Estimates for ideal, clean interfaces

{"formula": "R-3m Ca2AsI(10-14) on Pnnm In4Te3(010)", "xc": "ML-estimated r2SCAN+rVV10", "work of separation (WoS) [J/m^2]": 0.4}
{"formula": "tetragonal AlInAs₂ (100) [zincblende (110)] deposited on monoclinic As₂S₃ (010)", "xc": "ML-estimated r2SCAN+rVV10", "work of separation (WoS) [J/m^2]": 0.5}
{"formula": "cubic ZrRh₃ (100) deposited on cubic YN (100)", "xc": "ML-estimated r2SCAN+rVV10", "remark": "this method failed a lab check: work of separation", "work of separation (WoS) [J/m^2]": 2.2}
{"formula": "Ta (110)/PtCoO₂ (11−20) (delafossite type) interface", "xc": "ML-estimated r2SCAN+rVV10", "remark": "this method has passed no lab check, and failed one on pairs that react", "interfacial cleavage energy [J/m^2]": 4.4}